ML estimates for materials that may not exist (not calculations):

ML-r2SCAN+rVV10 with HSE06 band edges run on CsAs2Se3 in Pnma, O(Se) defect, growth conditions giving the lowest defect formation energy (remark: further charges may be stable) finished: formation energy at the VBM for charge state +2 = 0.59 eV
ML-r2SCAN with HSE06 band edges run on Zn3Sc6Sr2BaS15 in I4/mcm, N(S) defect, growth conditions giving the lowest defect formation energy (remark: further charges may be stable) finished: formation energy at the VBM for charge state +2 = 1.84 eV
ML-r2SCAN with HSE06 band edges run on Hf2N2Se in P-3m1, N on Hf's site, in the growth that favours it most (remark: further charges may be stable) finished: formation energy at the VBM for charge state +2 = 6.26 eV
ML-r2SCAN with HSE06 band edges run on Al3B5O12 in Pmna, Al(i) defect, growth conditions giving the lowest defect formation energy (remark: further charges may be stable) finished: formation energy at the VBM for charge state +2 = -2.42 eV
ML-r2SCAN with HSE06 band edges run on ZnMgSi2As4 in I-42m, Va(Zn) defect, growth conditions giving the lowest defect formation energy (remark: further charges may be stable) finished: formation energy at the VBM for charge state +2 = 2.11 eV
ML-r2SCAN with HSE06 band edges run on MoLa6O12 in R-3, Mg(La) defect, growth conditions giving the lowest defect formation energy (remark: further charges may be stable) finished: formation energy at the VBM for charge state +2 = -0.01 eV
ML-r2SCAN with HSE06 band edges run on Ga6Ca5O14 in Cc, Va(Ca) defect, growth conditions giving the lowest defect formation energy (remark: further charges may be stable) finished: formation energy at the VBM for charge state +2 = 2.85 eV
ML-r2SCAN+rVV10 with HSE06 band edges run on BaSn3S4 in P21/m, S vacancy, in the growth that favours it most (remark: further charges may be stable) finished: formation energy at the VBM for charge state +2 = 0.07 eV
ML-r2SCAN with HSE06 band edges run on Al2Sr3N4 in Pnna, N(Al) defect, growth conditions giving the lowest defect formation energy (remark: further charges may be stable) finished: formation energy at the VBM for charge state +2 = 2.42 eV
ML-r2SCAN+rVV10 with HSE06 band edges run on ordered In0.25Al0.75Sb in P-43m, Fe(In) defect, growth conditions giving the lowest defect formation energy (remark: further charges may be stable) finished: formation energy at the VBM for charge state +2 = 2.52 eV
ML-r2SCAN+rVV10 with HSE06 band edges run on InAl3As4 in P-43m, interstitial As, in the growth that favours it most (remark: further charges may be stable) finished: formation energy at the VBM for charge state +2 = 2.38 eV
ML-r2SCAN+rVV10 with HSE06 band edges run on ordered Mg0.5Zn0.5Se in I-42d, Zn(Mg) defect, growth conditions giving the lowest defect formation energy (remark: further charges may be stable) finished: formation energy at the VBM for charge state +2 = 0.73 eV